an ML model of the study of adsorption in HSE06 (starting from r2SCAN's structures) predicts that a (012)-oriented surface of YMn₆As₄ (P-1, no. 2) has an adsorption energy of H2O by HSE06 of -0.88 eV.
ML-RPBE predicts that the (0001) surface of Sc2ReIr (P-3) has an adsorption energy of H by RPBE of -0.77 eV.
an ML model of the study of adsorption in HSE06 (starting from r2SCAN's structures) predicts that a (10-11)-oriented surface of SnO (P-62m, no. 189) has an adsorption energy of Cl by HSE06 of -0.39 eV.
ML-RPBE predicts that a (100)-oriented surface of LaMnAlGe₂ (I-4m2, no. 119) has an adsorption energy of H by RPBE of -0.30 eV.
an ML model of the study of adsorption in HSE06+D4 (starting from r2SCAN's structures) predicts that the (001) surface of TaNi4Sr (P4/nmm) has an adsorption energy of OH by HSE06+D4 of -1.50 eV.
an ML model of the study of adsorption in HSE06+D4 (starting from r2SCAN's structures) gives a (110)-oriented surface of MgSnP₂ (I-42d, no. 122) an adsorption energy of CO by HSE06+D4 of -0.63 eV.
ML-RPBE predicts that a (0001)-oriented surface of SrCu₂As₂ (P-3m1, no. 164) has an adsorption energy of OH by RPBE of 0.39 eV.
an ML model of the study of adsorption in HSE06 (starting from r2SCAN+rVV10's structures) gives a (11-1)-oriented surface of AlRh₂Cu₄ (C2/m, no. 12) an adsorption energy of H by HSE06 of -0.61 eV.
ML-RPBE predicts that a (100)-oriented surface of Ti₂Nb₂N₃ (P2₁/c, no. 14) has an adsorption energy of N by RPBE of -1.47 eV.
ML-RPBE predicts that a (2-1-13)-oriented surface of Li₂TiSe₃ (R-3, no. 148) has an adsorption energy of S by RPBE of 0.41 eV.
ML-r2SCAN predicts that the (0001) surface of FeGe (P6/mmm) has an adsorption energy of H by r2SCAN of -0.76 eV.
ML-r2SCAN gives the (131) surface of CsEuMo2O8 (Pccm) an adsorption energy of H by r2SCAN of -0.95 eV.
ML-r2SCAN predicts that a (10-11)-oriented surface of PbCu₃MnRu₃O₁₂ (R-3, no. 148) has an adsorption energy of H2O by r2SCAN of -0.98 eV.
an ML model of the study of adsorption in HSE06+D4 (starting from r2SCAN+rVV10's structures) predicts that a (111)-oriented surface of Ca₃Sc₅ (Cmcm, no. 63) has an adsorption energy of CO by HSE06+D4 of -3.46 eV.
ML-RPBE gives the (010) surface of MgZnS2 (Cm) an adsorption energy of N by RPBE of 2.02 eV.
ML-RPBE gives a (100)-oriented surface of LiAlTa₂Sb₂O₁₂ (C2/m, no. 12) an adsorption energy of H by RPBE of -0.74 eV.